Machine-learning estimates, not calculations

Q: What does ML-HSE06 give for Sn substituting for Hf with an extra N atom between lattice sites as its nearest neighbour in monoclinic HfO2?
A: The binding energy (positive if they attract) (Sn_Hf(0) + N_i(+2) → Sn_Hf–N_i(+2)) is 0.3 eV.